Within ML-r2SCAN+rVV10, Ga2Ge2SeS6 (P-1, No. 2) is found to have a mean lattice thermal conductivity with one isotope of each element at 300 K by the Boltzmann equation in r2SCAN of 3.3 W/(m K). Within ML-r2SCAN+rVV10 with HSE06 band edges, W5Si3(100) [I4/mcm] on SrCaSi(001) [Pnma] (remark: this method failed a lab check) is found to have an electron barrier of 0.49 eV. Mn3CoMgO8 (C2/m, No. 12) was studied in ML-r2SCAN+U, where its mean electron effective mass equals 1.43 electron masses. The (11-1) surface of Ce2Rh2Al (C2/c) was studied in ML-RPBE, where its adsorption energy of OH by RPBE equals -1.73 eV. Within ML-DFT (r2SCAN), NaCuRhF6 (P-31c) is found to have a static dielectric constant of 5.78. a-Ti0.66Nb0.25Y0.05W0.04O2.14 was studied in ML-r2SCAN+rVV10 (remark: a learned potential made the glass), where its formation energy equals -3.16 eV/atom. TaIr on InAlP2(110) was studied in ML-DFT (r2SCAN), where its interface energy equals 0.98 J/m². the BIr8(301) surface (I4/mmm, No. 139) was studied in ML-RPBE, where its adsorption energy of N by RPBE equals -0.35 eV. Within ML-r2SCAN with HSE06 band edges, a ScGa2 contact on β-Ga2O3(100) (remark: this method failed a lab check) is found to have an electron barrier of 0.00 eV. Within ML-RPBE, the Pt3GaP(201) surface (P4/nmm, No. 129) is found to have an adsorption energy of S by RPBE of -0.76 eV. the Ta3N5(110) [Cmcm]/AgCd2GaS4(110) [Pmn2_1] heterojunction was studied in ML-r2SCAN+rVV10 with HSE06 band edges, where its valence offset (film less substrate) equals -0.17 eV. Within ML-DFT (r2SCAN), an isolated Co impurity in alpha-chromium metal is found to have a heat of solution from its element of 0.55 eV. N substituting for S in copper silver sulfide (AgCuS) (Pnma, No. 62) was studied in ML-r2SCAN with HSE06 band edges (remark: further charges may be stable), where its transition level above valence band (0/-1) equals 0.08 eV. Within ML-r2SCAN+rVV10 with HSE06 band edges, the GeO2(101) [P4_2/mnm]/BaSnO3(100) [Pm-3m] heterojunction, lattice match 3 is found to have a valence offset (film less substrate) of 0.01 eV. Li4Sn4Se3O3 (R3c) was studied in ML-hybrid DFT (HSE06), where its electronic permittivity equals 7.08. Within ML-DFT (r2SCAN), Pd9Zr2C (P4/mmm, No. 123) is found to have a plasma frequency of 2.33 eV. Within ML-r2SCAN+rVV10, the Ca2SrP2(10-11) surface (P-3m1, No. 164) is found to have an ionization potential of 3.46 eV. Sn2InYIr2 (Cmme, No. 67) was studied in ML-DFT (r2SCAN), where its bulk modulus equals 125 GPa. Ga5ThKGe2Br22 (P2_1/m, No. 11) was studied in ML-hybrid DFT (HSE06), where its electronic permittivity equals 3.47. Sn and Zn on each other's sites in Sr2AgZn4Sn3 (P-4m2) (charge: 0) was studied in ML-DFT (r2SCAN), where its energy to exchange two nearby atoms equals 0.17 eV. Within ML-r2SCAN with hybrid band edges, amorphous Ga0.9Y0.1O1.5 on InGaAs2 (remark: a learned potential made the glass; this method failed a lab check) is found to have an electron barrier of 0.92 eV. Sn9Fe6Y2La3Ca6S3 (P-6m2, No. 187) was studied in ML-DFT (r2SCAN), where its bulk modulus equals 62 GPa. Within ML-hybrid DFT (HSE06), Hf2VCu2F14 (P21) is found to have an electronic permittivity of 2.47. Within ML-DFT (r2SCAN), Pt2OsFe6Se2S8 (P-1, No. 2) is found to have a formation energy of -0.43 eV per atom. a-La0.62B0.38OxNy (N/(N+O) = 0.5) was studied in ML-r2SCAN with HSE06's shift (remark: a learned potential made the glass; this method failed a lab check), where its estimated Tauc gap equals 3.34 eV. Within ML-DFT (r2SCAN), crystalline Zr3ScC4 on top of amorphous ZrO2, interfacial oxygen 7 nm⁻² (remark: a learned potential made the glass) is found to have a unrelaxed work of separation of 2.85 J/m². the Bi2Al4O9(010) [Pbam]/MgGeP2(001) [I-42d] interface was studied in ML-r2SCAN+rVV10 (remark: this method failed a lab check), where its work of separation equals 0.94 J/m². a-P0.9Si0.1O2.45 was studied in ML-r2SCAN+rVV10 (remark: a learned potential made the glass), where its formation energy equals -2.26 eV/atom. the Sr2NaSbO(101) surface (P4/mmm, No. 123) was studied in ML-r2SCAN+rVV10, where its ionization potential equals 2.40 eV. Within ML-r2SCAN+rVV10, the VSe2/1L MoS2 contact is found to have a unrelaxed work of separation of 0.31 J/m². a-Si0.61Ca0.36Y0.03OxNy (N/(N+O) = 0.47) was studied in ML-r2SCAN+rVV10 (remark: a learned potential made the glass), where its formation energy equals -2.27 eV/atom. Within ML-r2SCAN with HSE06's shift, amorphous Al71Si29 oxynitride with 27% N (remark: a learned potential made the glass; this method failed a lab check) is found to have an estimated Tauc gap of 5.15 eV.